Machine-learning estimates, not calculations

The C_O substitutional defect immediately neighbouring substitutional W on the Hf site in HfO2 (Pca21) was studied in estimated HSE06, where its binding energy (positive if they attract) (Fermi level at mid-gap) equals 2.72 eV.

Sc on Ga's site next to interstitial N in wurtzite GaN was studied in ML-estimated HSE06, where its fixed-charge binding energy for Sc_Ga(0) + N_i(+1) → Sc_Ga–N_i(+1) equals 0.21 eV.

Within estimated HSE06, substitutional Li on the Al site with a single Na atom replacing Al as its nearest neighbour in wurtzite AlN (P63mc) is found to have a binding energy for Li_Al(-1) + Na_Al(-1) → Li_Al–Na_Al(-2) of 0.22 eV.

Within ML-predicted HSE06, a single B atom replacing Ga and the Mo_Ga substitutional defect side by side in beta-Ga2O3 (C2/m) is found to have a binding energy when E_F lies at the host's own trapped hole's level of 0.05 eV.

Within estimated HSE06, a complex of one H atom in an interstitial position and a single Sc atom replacing Al at nearest-neighbour separation in α-Al2O3 is found to have a fixed-charge binding energy (q = +1) of 0.25 eV.

The W_Zr-F_i pair in m-ZrO2 was studied in estimated HSE06, where its fixed-charge binding energy for W_Zr(-1) + F_i(-1) → W_Zr–F_i(-2) equals -0.05 eV.

Within surrogate HSE06, a single Zn atom replacing Al immediately neighbouring the As-on-Al substitution in zinc-blende AlAs is found to have an energy gain upon As_Al(0) + Zn_Al(-1) → As_Al–Zn_Al(-1) of 0.06 eV.

Within ML-predicted HSE06, Na at a C site paired with Sn on the C site in cubic diamond (C) is found to have a binding energy in the neutral charge state of 5.08 eV.

Within ML-HSE06, a nearest-neighbor pair of Y substituting for Si and Cu on the Si site in zircon, ZrSiO4 is found to have an energy lowering upon pairing, Cu_Si(-1) + Y_Si(-1) → Cu_Si–Y_Si(-2) of 0.22 eV.

A complex of Ga occupying one Hf site and O occupying one Zr site at nearest-neighbour separation in Hf0.5Zr0.5O2 in hafnia's polar orthorhombic form, with Hf and Zr in alternate (001) planes was studied in ML-estimated HSE06, where its binding energy (positive if they attract) (between neutral defects) equals 1.24 eV.

Within estimated HSE06, F on O's site next to interstitial Mn in litharge-type SnO is found to have a fixed-charge binding energy (q = +3) of -0.44 eV.

Within ML-estimated HSE06, Re substituting for In immediately neighbouring the C interstitial in CuAu-I ordered InGaAs2 (an ordered alloy) is found to have a binding energy for Re_In(+1) + C_i(0) → Re_In–C_i(+1) of 0.72 eV.

Within ML-HSE06, substitutional Ca on the La site adjacent to interstitial Co in rhombohedral LaAlO3 (R-3c) is found to have a pair binding energy at total charge +1 of 0.72 eV.

Within estimated HSE06, a single Te atom replacing O immediately neighbouring a single I atom replacing O in rock-salt MgO is found to have a binding energy (positive if they attract) (I_O(+1) + Te_O(+2) → I_O–Te_O(+3)) of 0.16 eV.

Within ML-estimated HSE06, interstitial nickel paired with an O_i interstitial in zinc-blende InP (F-43m) is found to have a binding energy for all-neutral constituents of 0.34 eV.

Within ML-HSE06, a complex of substitutional Au on the Si sublattice and a F atom at an interstitial site in SiGe, ordered as zinc blende (the real alloy is random) is found to have a binding energy (Fermi level at the valence band's top) of 0.35 eV.

Interstitial Mn immediately neighbouring a single N atom replacing Si in 4H-SiC was studied in ML-predicted HSE06, where its binding energy of the complex formed via N_Si(0) + Mn_i(+1) → N_Si–Mn_i(+1) equals 2.35 eV.

Within ML-HSE06, the W_Sc-K_i complex in cubic Sc2O3 (Ia-3) is found to have a binding energy for W_Sc(+1) + K_i(+1) → W_Sc–K_i(+2) of -0.03 eV.

Nb on the Ti site next to a Fe interstitial in rutile TiO2 (P42/mnm) was studied in ML-predicted HSE06, where its energy gain upon Nb_Ti(+1) + Fe_i(+1) → Nb_Ti–Fe_i(+2) equals 0 eV.

A Zn_Si substitution next to a N interstitial in diamond cubic Si (Fd-3m) was studied in estimated HSE06, where its association energy for Zn_Si(0) + N_i(+1) → Zn_Si–N_i(+1) equals 1.51 eV.

In on Be's site next to interstitial K in wurtzite BeO (P63mc) was studied in surrogate HSE06, where its binding energy in the neutral charge state equals 3.28 eV.

The Sc_Si-Te_O complex in alpha-quartz SiO2 (P3221) was studied in ML-predicted HSE06, where its binding energy of the neutral pair equals 2.88 eV.

The Au_Ge-Bi_Ge complex in germanium was studied in ML-estimated HSE06, where its binding energy with pair and constituents neutral equals 1.11 eV.

The La_Mo-Nb_Mo pair in 2H-MoS2 (P63/mmc) was studied in ML-predicted HSE06, where its binding energy when E_F lies at mid-gap equals -0.41 eV.

B substituting for In and substitutional P on the In site on neighbouring sites in bixbyite In2O3 was studied in surrogate HSE06, where its binding energy (positive if they attract) (B_In(0) + P_In(+2) → B_In–P_In(+2)) equals 0.75 eV.

Within ML-estimated HSE06, Al on Ga's site next to interstitial Co in zinc-blende GaSb (F-43m) is found to have a binding energy (Fermi level at the valence band's top) of 0.05 eV.